Machine-learning estimates, not calculations

- PtCoO$_{2}$ (01-12) on Ir (111): ML-predicted r2SCAN+rVV10 work of separation 2.88 J/m²
- Co(0001) on Zr-ended ZrB2(0001) (aluminium diboride structure): ML-predicted r2SCAN+rVV10 (remark: this method has passed no lab check, and failed one on pairs that react) work of separation 4.81 J/m²
- Fe (100) on MgTa$_{2}$O$_{6}$ (100): ML-predicted r2SCAN+rVV10 (remark: this method failed a lab check: work of separation) work of separation 1.29 J/m²
- Nb (110) on SmSI (0001): ML-predicted r2SCAN+rVV10 (remark: this method failed a lab check: work of separation) work of separation 0.79 J/m²
- AgCl (100) on Cu$_{2}$ZnSnSe$_{4}$ (001): ML-predicted r2SCAN+rVV10 work of separation 0.84 J/m²
- Nb(110) on WB(112) (α-MoB structure): ML-predicted r2SCAN+rVV10 (remark: this method has passed no lab check, and failed one on pairs that react) work of separation 4.85 J/m²
- YPt$_{3}$ (110) on ZnAl$_{2}$O$_{4}$ (110): ML-predicted r2SCAN+rVV10 (remark: this method failed a lab check: work of separation) work of separation 1.97 J/m²
- MnBi (10-10) on TaSe$_{3}$ (10-1): ML-predicted r2SCAN+rVV10 work of separation 0.48 J/m²